Estimates, from a fitted model

ML-estimated band gap of NaMn3InO5 at 300 K: 2.69 electron volts
ML-estimated band gap of Ni2Mg0.9Co0.1MoO6 at 300 K: 1.87 electron volts
ML-estimated band gap of Co3B1.8Mn0.2O6 at 300 K: 3.71 electron volts
ML-estimated band gap of HfMnPb2O6 at 300 K: 2.09 electron volts
ML-estimated band gap of Tb0.8Sm0.2I3O9 at 300 K: 4.17 electron volts
ML-estimated band gap of PdS0.3Se1.7 at 300 K: 0.88 electron volts
ML-estimated band gap of FeSi5 at 300 K: 1.54 electron volts
ML-estimated band gap of Hg0.9Be0.1Ga4As4S at 300 K: 1.38 electron volts
ML-estimated band gap of K3MoClO4 at 300 K: 5.26 electron volts
ML-estimated band gap of Ge0.79Sn0.21O2 at 300 K: 4.71 electron volts
ML-estimated band gap of ZrTa2O7 at 300 K: 4.01 electron volts
ML-estimated band gap of Hf0.2Ge0.8Te2 at 300 K: 0.95 electron volts